README: all listed values are machine-learned estimates of what the stated method would give and should not be cited as calculations or measurements. Some random noise has been added.

The surrogate r2SCAN dopant segregation energy (positive if the dopant prefers the semiconductor interior to every interface site) for Si substituting for Ge at the interface that Ge(001) forms with amorphous La2O3 (remark: an idealized interface; a learned potential made the glass) is -2.82 eV.
Checked the surrogate r2SCAN best-site segregation energy for one B atom in place of a host Si atom at the junction of PdGa (relaxed from COD 8103055) and Si(110) (remark: an idealized interface) and got about -0.7 eV.
Note on an interstitial Au atom placed at the Nb4N5 (relaxed from COD 1539323)-on-Si(001) interface (remark: an idealized interface): segregation energy per atom (most stable interface position minus a position inside the semiconductor) with surrogate r2SCAN is -1.47 eV.
The surrogate r2SCAN number for the segregation energy (minimum dopant energy over interface sites minus its energy within the semiconductor) of an interstitial Na atom located at the SiGe(001)/Pd3Sn (relaxed from COD 9004160) boundary (remark: an idealized interface) is -0.97 eV.
Question: For substitutional Se located at the Si(001)/Mg boundary (remark: an idealized interface), what is the interface segregation energy in surrogate r2SCAN? Answer: about -2.9 eV.
Surrogate r2SCAN predicts the interface segregation energy for an extra O atom between lattice sites placed at the OsO2 (relaxed from COD 9007542)-on-SiGe(001) interface (remark: an idealized interface) to be about -1.3 eV.
For Zr2Rh (relaxed from COD 1524522) on Ge(111) with the In-on-Ge substitution at the interface (remark: an idealized interface), surrogate r2SCAN gives the segregation energy per atom (most stable interface position minus a position inside the semiconductor) as -0.26 eV.
This section concerns an extra Pt atom between lattice sites in the interfacial region of Mo/Ge(001) (remark: an idealized interface), whose segregation energy (best interface site versus semiconductor bulk, negative values favour pile-up) in surrogate r2SCAN is -2.4 eV.
For reference, the surrogate r2SCAN segregation energy per dopant atom for Fe at an interstitial site at the plane of contact between ScPt and Si(111) (remark: an idealized interface) is about -1.1 eV.
For an interstitial Mn atom sitting between the Ca5Ge3 film and the Si(110) surface (remark: an idealized interface), the segregation energy expected from surrogate r2SCAN is -1.6 eV.
Within the surrogate r2SCAN approximation, the interface segregation energy (lowest-energy interface site minus semiconductor bulk site) for interstitial vanadium at the buried interface of Pd (fcc)-covered SiGe(110) (remark: an idealized interface) takes the value -3.2 eV.
For the minimum segregation energy (interface minus semiconductor interior, at the most favourable site) of one Ge atom in place of a host Si atom at the buried interface of V2H-covered Si(001) (remark: an idealized interface), surrogate r2SCAN yields about 0.3 eV.
The surrogate r2SCAN bulk-to-interface transfer energy (dopant energy at the best interface site minus that in the semiconductor) for the Bi_Si substitutional defect at the interface that Si(001) forms with RhGe (remark: an idealized interface) is -0.92 eV.
Checked the surrogate r2SCAN solute segregation energy (energy with the dopant at its preferred interface site less that with it in the semiconductor) for the Se_Si substitutional defect at the junction of Pt3Si (cementite type) and SiGe(110) (remark: an idealized interface) and got -2.52 eV.
